# Properties predicted by machine learning for possibly hypothetical materials (not first-principles results)

Compound & Space group & System & Theory & Remark & Ionization energy [eV] \\
\hline
Ca$_2$BiSbO$_6$(21$\bar{3}$1) surface & R$\bar{3}$, #148 & - & ML-r2SCAN & - & 4.73 \\
BaLaCuTe$_3$(210) surface & Pnma, #62 & - & ML-PBEsol & - & 4.49 \\
Sc2S3 & Pnma & (121) surface & ML-r2SCAN+rVV10 & - & 6.25 \\
Mg$_3$Mn$_2$N$_4$(021) surface & P1, #1 & - & ML-r2SCAN & - & 3.55 \\
Ba$_2$MnMg$_2$As$_2$O$_2$(105) surface & I4/mmm, #139 & - & ML-r2SCAN & - & 2.80 \\
Sc$_3$Zr$_4$Ir$_4$Cu$_3$Sn$_3$Bi$_4$(20$\bar{1}$) surface & C2, #5 & - & ML-r2SCAN & - & 3.94 \\
K2HfTe3 & P-1 & (110) surface & ML-r2SCAN & - & 4.10 \\
Mg$_7$Ge$_9$O$_{24}$(11$\bar{1}$) surface & P2, #3 & - & ML-r2SCAN & - & 5.67 \\
NaScSe2 & R-3m & (0001) surface & ML-r2SCAN & - & 2.79 \\
K$_3$SbTe$_2$S$_2$(120) surface & Pmn2$_1$, #31 & - & ML-r2SCAN+rVV10 & - & 4.56 \\
Ga4SnO8 & P2/m & (11-1) surface & ML-r2SCAN+rVV10 & - & 7.80 \\
BSBr & P321 & (0001) surface & ML-r2SCAN+rVV10 & - & 6.46 \\
Gd2MnO4 & C2/c & (010) surface & ML-r2SCAN+U+rVV10 & - & 3.93 \\
ZnAl$_2$O$_4$ (zinc aluminate) & R$\bar{3}$, #148 & (14$\bar{5}$0) surface & ML-r2SCAN & - & 6.26 \\
KLaSe$_2$(0001) surface & R$\bar{3}$m, #166 & - & ML-r2SCAN & - & 2.65 \\
Ba$_2$AgAlS$_4$(11$\bar{1}$) surface & P2$_1$/c, #14 & - & ML-r2SCAN+rVV10 & - & 4.47 \\
P$_2$Te$_3$(10$\bar{4}$) surface & P2$_1$/c, #14 & - & ML-r2SCAN+rVV10 & - & 5.07 \\
CdP$_8$N$_{14}$(150) surface & Cmce, #64 & - & ML-r2SCAN & - & 6.07 \\
Mg$_3$Ga$_2$Sn$_2$SiN$_8$(010) surface & Pc, #7 & - & ML-r2SCAN & - & 4.96 \\
PrInSe$_2$F$_2$(100) surface & P2$_1$/c, #14 & - & ML-PBEsol & 4f levels left out & 5.99 \\
CaTe & Fm-3m & (100) surface & ML-r2SCAN & - & 4.88 \\
BaCaTiO$_4$(001) surface & P2$_1$2$_1$2$_1$, #19 & - & ML-r2SCAN & - & 4.73 \\
C$_6$H$_{16}$B$_{10}$(012) surface & P$\bar{1}$, #2 & - & ML-r2SCAN+rVV10 & - & 6.76 \\
BaHfN$_2$(10$\bar{1}$0) surface & P6$_3$/mmc, #194 & - & ML-r2SCAN & - & 2.18 \\
SrNi$_2$O$_3$(010) surface & Pnma, #62 & - & ML-r2SCAN+rVV10 & - & 3.57 \\
Cu$_2$ZrF$_8$(011) surface & I222, #23 & - & ML-r2SCAN+rVV10 & - & 8.51 \\
Ho$_3$Lu$_3$VRuO$_{13}$(001) surface & P2$_1$/m, #11 & - & ML-r2SCAN & 4f levels left out & 4.49 \\
LiAl$_2$TaW$_2$N$_6$(130) surface & Cmcm, #63 & - & ML-r2SCAN & - & 3.66 \\
BaLaBiO$_4$(110) surface & Imma, #74 & - & ML-r2SCAN & - & 3.86 \\
Mg$_2$BaS$_3$(100) surface & I$\bar{4}$3m, #217 & - & ML-r2SCAN+U+rVV10 & - & 5.29 \\
TiAlGa$_3$O$_8$(101) surface & Pnma, #62 & - & ML-r2SCAN & - & 7.12 \\
AlMn2(PO4)2 & P21/c & (100) surface & ML-r2SCAN+U & - & 6.87 \\